Estimated by a model fitted to DFT

surrogate r2SCAN+rVV10 gives Pm-3m Ti3AlC(100) on Fm-3m NbN(100) a work of separation per unit area of 2.88 J/m^2.
surrogate r2SCAN+rVV10 predicts that Pm-3m ScPd3(100) on P-4m2 AlGaAs2(100) [zincblende (110)] (remark: this method failed a lab check: work of separation) has a work of separation per unit area of 2.28 J/m^2.
surrogate r2SCAN+rVV10 predicts that a film of Ta(100) on MgMoO4(110) (remark: this method failed a lab check: work of separation) has a work of separation per unit area of 2.35 J/m^2.
surrogate r2SCAN+rVV10 gives I4/mmm MoSi2(101) on P-1 In4Sn3O12(001) (remark: this method failed a lab check: work of separation) a work of separation per unit area of 2.8 J/m^2.